Estimated by a model fitted to DFT

We ran ML-HSE06 on As occupying one Be site and O on the Be sublattice side by side in wurtzite BeO and found that its pair binding energy at total charge -5 is 0.79 eV.

When interstitial Cu and the Mg_Ge substitutional defect on neighbouring sites in Ge-I is calculated with ML-predicted HSE06, the binding energy in the neutral charge state is 1.52 eV.

We ran ML-estimated HSE06 on a complex of Cd substituting for Zn and a N_S substitution in zinc-blende ZnS and found that its binding energy at E_F = the conduction band's bottom is 0.21 eV.

When the Cl_O-Sn_Zr complex in monoclinic ZrO2 in P21/c is calculated with ML-HSE06, the fixed-charge binding energy (q = +1) is 0.54 eV.

We ran ML-HSE06 on C replacing an O atom beside As replacing a Hf atom in monoclinic HfO2 and found that its binding energy (positive if they attract) (As_Hf(+1) + C_O(+2) → As_Hf–C_O(+3)) is 2.84 eV.

When B on Si's site next to Li on Si's site in α-quartz SiO2 is calculated with surrogate HSE06, the binding energy of the complex formed via B_Si(0) + Li_Si(+1) → B_Si–Li_Si(+1) is 1.93 eV.

We ran surrogate HSE06 on the 1NN complex of interstitial Be with one Mg atom in place of a host Zn atom in wurtzite ZnO and found that its binding energy of the neutral pair is 0.02 eV.

When an interstitial N atom in the first coordination shell of Si substituting for In in InGaZnO4 in P2/m (an ordered alloy) is calculated with estimated HSE06, the fixed-charge binding energy for Si_In(+1) + N_i(-1) → Si_In–N_i(0) is 1.18 eV.

We ran ML-estimated HSE06 on a single O interstitial as a nearest neighbour of an interstitial Cu atom in sapphire (Al2O3) and found that its charge-conserving binding energy for Cu_i(-1) + O_i(-2) → Cu_i–O_i(-3) is 0.17 eV.

When interstitial Li and an extra H atom between lattice sites side by side in wurtzite GaN is calculated with ML-predicted HSE06, the binding energy for E_F pinned at mid-gap is -0.23 eV.

We ran surrogate HSE06 on the La_Mo-Sr_Mo pair in 2H-MoS2 in P63/mmc and found that its fixed-charge binding energy for La_Mo(-1) + Sr_Mo(-1) → La_Mo–Sr_Mo(-2) is 0.3 eV.

We ran ML-predicted HSE06 on Mg at a site normally held by C directly beside Si at a site normally held by C in 4H-SiC in P63mc and found that its reaction energy gain for Mg_C(-1) + Si_C(0) → Mg_C–Si_C(-1) is 0.35 eV.

We ran ML-estimated HSE06 on Cd occupying one Zr site paired with the Zr monovacancy at nearest-neighbour distance in Hf0.5Zr0.5O2 in hafnia's polar orthorhombic form, with Hf and Zr in alternate (001) planes and found that its binding energy (Fermi level at the conduction band's bottom) is -0.89 eV.

We ran ML-predicted HSE06 on the Ga-on-O substitution with the Cr_i defect as its nearest neighbour in cuprite Cu2O and found that its binding energy (positive if they attract) (between neutral defects) is 2.77 eV.

When Sc occupying one Si site directly beside Zr at a site normally held by Si in β-Si3N4 is calculated with ML-HSE06, the binding energy for Sc_Si(-1) + Zr_Si(-1) → Sc_Si–Zr_Si(-2) is -0.43 eV.

We ran ML-predicted HSE06 on one Cl atom in an interstitial position and Mg on the Al sublattice on neighbouring sites in 2H-AlN and found that its association energy for Mg_Al(-1) + Cl_i(-1) → Mg_Al–Cl_i(-2) is 0.03 eV.

When P at a Si site beside Mo substituting for Si in ZrSiO4 in I41/amd is calculated with estimated HSE06, the stabilization energy of the pair in Mo_Si(0) + P_Si(-1) → Mo_Si–P_Si(-1) is 0.71 eV.

We ran ML-predicted HSE06 on a complex of Al replacing a Ga atom and substitutional Mo on the Ga sublattice in β-Ga2O3 and found that its binding energy with the Fermi level at the conduction band's bottom is -0.01 eV.

When Fe on Si's site next to Zr on Hf's site in hafnon, HfSiO4 is calculated with ML-HSE06, the binding energy with pair and constituents neutral is 0.2 eV.

When the In_O-Li_i complex in bixbyite In2O3 in Ia-3 is calculated with ML-HSE06, the binding energy with pair and constituents neutral is 1.19 eV.

When the Hf_Ga-O_As complex in zinc-blende GaAs is calculated with surrogate HSE06, the neutral-state association energy is 1.63 eV.

We ran surrogate HSE06 on a single Mn interstitial in the first coordination shell of the Li_i defect in cubic BN and found that its fixed-charge binding energy (q = 0) is 2.05 eV.

When B on the C sublattice and interstitial Cl side by side in diamond (C) is calculated with ML-estimated HSE06, the neutral binding energy is 4.89 eV.

We ran surrogate HSE06 on the complex formed by a vanadium interstitial and an Ag substitutional in c-Si and found that its binding energy (positive if they attract) (Ag_Si(0) + vanadium_i(+1) → Ag_Si–vanadium_i(+1)) is 1.37 eV.